Machine-learning estimates, not calculations

formula & symmetry & system & functional & result \\
\hline
tetragonal SrTiO3 & I4/mcm & La on Sr's site next to interstitial vanadium (V, which isn't a vacancy) & estimated HSE06 & binding energy E$_b$ (La$_\text{Sr}^{+}$ + vanadium$_\text{i}^{2+}$ -> (La$_\text{Sr}$–vanadium$_\text{i}$)$^{3+}$, positive means attraction) -0.08 eV \\
m-ZrO2 & - & In_Zr substitution paired with Zn on the Zr site & ML-estimated HSE06 & binding energy (positive if they attract) (In_Zr(-1) + Zn_Zr(-2) → In_Zr–Zn_Zr(-3)) -0.22 eV \\
o-HfO2 & Pca21 & Mg on Hf's site next to W on Hf's site & surrogate HSE06 & reaction energy gain for Mg_Hf(-2) + W_Hf(-3) → Mg_Hf–W_Hf(-5) -0.73 eV \\
bixbyite In2O3 & - & W_In-Ni_i pair & estimated HSE06 & neutral-state association energy 0.53 eV \\